# Learned estimates of DFT results for known or invented materials

We ran ML-HSE06 hybrid DFT on tetragonal Tl₂CdGeTe₄ [I-42m] (remark: without LO-TO splitting) and found that its highest zone-center phonon is 226 cm⁻¹.
When rhombohedral Ti₃Pt₂O₈F₁₀ [R-3m] is calculated with ML-r2SCAN+rVV10 (remark: without LO-TO splitting), the highest zone-center phonon is 1112 cm⁻¹.
When cubic La₂Ni₂₁B₆ [Fm-3m] is calculated with ML-r2SCAN meta-GGA (remark: without LO-TO splitting), the highest zone-center phonon is 545 cm⁻¹.
We ran ML-r2SCAN meta-GGA on K4Li3TaO9 [P-1] (remark: without LO-TO splitting) and found that its highest zone-center phonon is 965 cm⁻¹.
When cubic As₃Au₅O₁₂ [Ia-3d] is calculated with ML-r2SCANh (remark: without LO-TO splitting), the highest zone-center phonon is 822 cm⁻¹.
We ran ML-r2SCAN+rVV10 on tetragonal CuAlGeTe₄ [I-4] (remark: without LO-TO splitting) and found that its highest zone-center phonon is 310 cm⁻¹.
We ran ML-r2SCAN+rVV10 on C4H12O14Nb2Zn [P-1] (remark: without LO-TO splitting) and found that its highest zone-center phonon is 3666 cm⁻¹.
We ran ML-r2SCAN meta-GGA on orthorhombic Sc₇Te₅Se₄S [Amm2] (remark: without LO-TO splitting) and found that its highest zone-center phonon is 294 cm⁻¹.